1. La2Pd3Zn4Sn (P-4m2): ML-r²SCAN interband ε2 (0.75 eV) 54
2. La2IrAu (Amm2): ML-r²SCAN interband ε2 (0.75 eV) 31.1
3. Sr4Pd (Pm-3m): ML-r²SCAN interband ε2 (0.75 eV) 34.6
4. NdAg2Ge2 (I4/mmm): ML-r²SCAN interband ε2 (0.75 eV) 28.6
5. PdCu4Al2 (I4/mmm): ML-r²SCAN interband ε2 (0.75 eV) 46.1
6. GaTaSe2 (P-6m2): ML-r²SCAN interband ε2 (0.75 eV) 24.1
7. TiRh3ZnSi (P-6m2): ML-r²SCAN interband ε2 (0.75 eV) 34.1
8. Ba2Cu2Si5Ge2Pt (P-3m1): ML-r²SCAN interband ε2 (0.75 eV) 25.0
9. Ca14In6Sn3Rh6 (P42/mmc): ML-r²SCAN interband ε2 (0.75 eV) 33.5
10. CaInAgB2Ir2 (Pmm2): ML-r²SCAN interband ε2 (0.75 eV) 23.0
11. Ti6N (P-31m): ML-r²SCAN interband ε2 (0.75 eV) 42.3
12. Mg3Sc8Zn3 (I4/mmm): ML-r²SCAN interband ε2 (0.75 eV) 48.9
13. AlPd9Ga2 (P2/m): ML-r²SCAN interband ε2 (0.75 eV) 45.7
14. Y6AgIn5 (Cmmm): ML-r²SCAN interband ε2 (0.75 eV) 21.6
15. Ba3MnZn4Ga9Pd (Immm): ML-r²SCAN interband ε2 (0.75 eV) 53
16. Lu20Ti4Mn3Pt21 (P-3m1): ML-r²SCAN interband ε2 (0.75 eV) 51
17. Ca4AgTe3 (Pmmm): ML-r2SCAN+rVV10 interband ε2 (0.75 eV) 5.3
18. CrAsTe4 (P2/m): ML-r2SCAN+rVV10 interband ε2 (0.75 eV) 23.0
19. Al2MnGa (P4/mmm): ML-r²SCAN interband ε2 (0.75 eV) 47.2
20. AgZn12 (I4/mmm): ML-r²SCAN interband ε2 (0.75 eV) 94
21. Y2Zn9Al16 (Immm): ML-r²SCAN interband ε2 (0.75 eV) 120
22. ScMgPt (Cmcm): ML-r²SCAN interband ε2 (0.75 eV) 39.5
23. Zn16CuAgTe4 (C2/m): ML-r²SCAN interband ε2 (0.75 eV) 49.4
24. SrCa3Si6PdRh3 (C2/m): ML-r²SCAN interband ε2 (0.75 eV) 38.7
25. Sn3Ga2As2 (Immm): ML-r²SCAN interband ε2 (0.75 eV) 46.4
26. LiNi6Si6 (P6/mmm): ML-r²SCAN interband ε2 (0.75 eV) 37.2
27. Mo3NbW2 (P4/mmm): ML-r²SCAN interband ε2 (0.75 eV) 29.9
28. TaW2ReAs (P4/nmm): ML-r²SCAN interband ε2 (0.75 eV) 37.2
29. Zr7Co2Pd2 (Imm2): ML-r²SCAN interband ε2 (0.75 eV) 62
30. Ti3Si3Ni4Sn3 (Cmcm): ML-r²SCAN interband ε2 (0.75 eV) 39.1
31. AgVCrRu (P4mm): ML-r²SCAN interband ε2 (0.75 eV) 54
32. LiEuLuS3 (R3m): ML-r²SCAN interband ε2 (0.75 eV) 4.20